Machine-learning estimates, not calculations

Formula & Method & Remark & Work per unit area to separate the interface into two free surfaces [J m-2] \\
\hline
PbBrF(001) (P4/nmm) with a Cu$_{3}$Sn(001) (Pmmn) overlayer & surrogate r²SCAN+rVV10 & this method failed a lab check: work of separation & 0.26 \\
Pnma MoGe2(001) on P63/mmc Nb2AlC(0001) & surrogate r²SCAN+rVV10 & - & 4.24 \\
Al$_{2}$O$_{3}$(0001) (R$\bar{3}$c) with a MgB$_{2}$(10$\bar{1}$0) (P6/mmm) overlayer & surrogate r²SCAN+rVV10 & this method failed a lab check: work of separation & 1.66 \\
TaSi$_{2}$(10$\bar{1}$0) (P6$_{4}$22) with a Cu(111) (Fm$\bar{3}$m) overlayer & surrogate r²SCAN+rVV10 & - & 3.04 \\
InSe(0001) (P$\bar{6}$m2) with a HfO$_{2}$(101) (P4$_{2}$/nmc) overlayer & surrogate r²SCAN+rVV10 & - & 0.31 \\
SiO$_{2}$(10$\bar{1}$1) (P3$_{2}$21) with a Ti$_{4}$O$_{5}$(001) (I4/m) overlayer & surrogate r²SCAN+rVV10 & this method failed a lab check: work of separation & 2.54 \\
Si$_{2}$CN$_{4}$(100) (Aea2) with an AlTaO$_{4}$(010) (Pbcn) overlayer & surrogate r²SCAN+rVV10 & - & 2.14 \\
BaAg$_{5}$(10$\bar{1}$0) (P6/mmm) with a Pt$_{6}$Si$_{5}$(001) (P2$_{1}$/m) overlayer & surrogate r²SCAN+rVV10 & - & 2 \\